Estimates, from a fitted model

For each compound: ML-estimated band gap [eV]; ML-estimated thermal conductivity [W/(m K)]; ML-estimated bulk modulus B [GPa]
GdLa3O7S3Si2 (I41/amd, no. 141): 4.0 2.20 109
Cs2Mo2O16Se3: 3.1 1.36 26.0
lithium orthotitanate: 5.0 3.98 79
CsPbBr1.75Cl1.25: 2.6 0.342 17.3
C8H22V2OBi2I8: 1.4 1.36 11.8
Be2.9Ga0.1As2: 1.3 10.6 81
Bi6CrO11Se3Sn2: 1.4 0.96 73
Na0.9Tl0.1GaSe2: 2.6 0.96 30.5
Br0.75Cl0.25GdO (P4/nmm): 5.5 2.37 55
Ga0.9AgAl0.1S2: 2.7 0.94 67
AsCdLi: 0.60 4.37 52
Ag3LiO5Sm2 (Cmcm, no. 63): 2.9 1.82 94
Cd3GdP3: 1.0 2.75 64
CaIn2Te4: 1.2 0.75 24.8
I1.4Br0.6: 1.4 0.62 7.8
AlBrCa3Te4: 2.7 0.82 30.2
As2K2S9Y2: 2.4 1.32 25.7
CdNa2O6Se2: 4.7 1.49 45.8
BiGaNd4O9: 3.5 1.33 119
As6CsGa3Na8 (Pnma, no. 62): 1.1 1.06 27.7
AlKSe4Zn2 (I-42m, no. 121): 3.0 1.33 34.9
Ga1.29Cu0.71Se2.1: 1.6 4.19 62
AlSSe3V: 1.0 1.73 25.6
In0.9Ga0.1Se: 1.3 3.50 33.2